Approximate values from a learned model (not simulated directly):

ML-HSE06 hybrid DFT run on Al₂NiSb₂Se [P3m1, no. 156] finished: estimated band gap = 0.00 eV
ML-HSE06 hybrid DFT run on MgVCSb [P4/nmm, no. 129] finished: estimated band gap = 0.00 eV
ML-HSE06 hybrid DFT run on Zr8SiGe7Te16 [Pmm2] finished: estimated band gap = 0.00 eV
ML-HSE06 hybrid DFT run on Na₂K₂TeSe [P4mm, no. 99] finished: estimated band gap = 2.89 eV
ML-G0W0 with spin-orbit coupling run on BaWO₄ [I4̄, no. 82] finished: estimated band gap = 7.49 eV
ML-HSEsol run on SnCaO₃ [R3̄, no. 148] finished: estimated band gap = 4.86 eV
ML-HSE06 hybrid DFT run on Si₁₆H₈F₆O₂ [P2₁/c, no. 14] finished: estimated band gap = 2.38 eV
ML-HSE06 hybrid DFT run on Hg₂GeSeS₂ [Cmc2₁, no. 36] finished: estimated band gap = 1.54 eV
ML-HSE06 hybrid DFT run on PtCrO₄ [P2/m, no. 10] finished: estimated band gap = 0.00 eV
ML-G0W0 with spin-orbit coupling run on Sn₂Sr₂N₃P [C2, no. 5] finished: estimated band gap = 2.14 eV
ML-GW (G0W0 from r2SCAN) run on Al₇ScAg₈O₁₆ [P1, no. 1] finished: estimated band gap = 2.78 eV
ML-G0W0 with spin-orbit coupling run on SnCa₃S₃ [C2/c, no. 15] finished: estimated band gap = 1.15 eV
ML-HSE06 hybrid DFT run on Fe₃Mn₄MgLa₇O₂₄ [R3, no. 146] finished: estimated band gap = 3.04 eV
ML-HSE06 hybrid DFT run on LuCaP [Pnma, no. 62] finished: estimated band gap = 0.00 eV
ML-HSE06 hybrid DFT run on SrI₂O₆ [Fdd2, no. 43] finished: estimated band gap = 5.29 eV
ML-HSE06 hybrid DFT run on TaAlO₄ [Pnc2, no. 30] finished: estimated band gap = 5.20 eV
ML-HSE06 hybrid DFT run on Ca₈Ge₁₁MoO₃₂ [C2, no. 5] finished: estimated band gap = 2.35 eV
ML-HSE06 hybrid DFT run on Au2CuInF6 [P21/c] finished: estimated band gap = 0.45 eV
ML-G0W0 with spin-orbit coupling run on Au₂CdGeSe₂S₂ [C2, no. 5] finished: estimated band gap = 2.08 eV
ML-HSE06 hybrid DFT run on In₂Zn₂O₅ [R3m, no. 160] finished: estimated band gap = 2.24 eV
ML-GW (G0W0 from HSE06) run on ZnNiCr4Se8 [F-43m] finished: estimated band gap = 0.92 eV
ML-HSE06 hybrid DFT run on CuTa2F12 [P-1] finished: estimated band gap = 4.99 eV
ML-HSE06 hybrid DFT run on C₂H₅Cd₂N₅O₈S₂ [P1̄, no. 2] finished: estimated band gap = 5.65 eV
ML-HSE06 hybrid DFT run on ReAg₃O₄Te [P2₁2₁2₁, no. 19] finished: estimated band gap = 2.20 eV
ML-HSE06 hybrid DFT run on ZnBaAsO [P3̄m1, no. 164] finished: estimated band gap = 0.39 eV
ML-GW (G0W0 from r2SCAN) run on Mo₃SrO₁₀ [P2₁/c, no. 14] finished: estimated band gap = 4.29 eV
ML-HSE06 hybrid DFT run on SnAg₂F₆ [C2/m, no. 12] finished: estimated band gap = 3.40 eV
ML-HSE06 hybrid DFT run on Ca₁₂Si₃O₂₀H₄ [P4₂/n, no. 86] finished: estimated band gap = 5.89 eV
ML-HSE06 hybrid DFT run on In₂Ca₂Te₃ [R3̄m, no. 166] finished: estimated band gap = 0.86 eV
ML-HSE06 hybrid DFT run on Zn₃Ca₄Sr₂H₁₂ [P1, no. 1] finished: estimated band gap = 2.37 eV
ML-HSE06 hybrid DFT run on Tl₄H₁₇C₆N₁₂Cl₉ [R3̄c, no. 167] finished: estimated band gap = 4.55 eV
ML-HSE06 hybrid DFT run on ScYBa₂O₅ [Cmc2₁, no. 36] finished: estimated band gap = 4.67 eV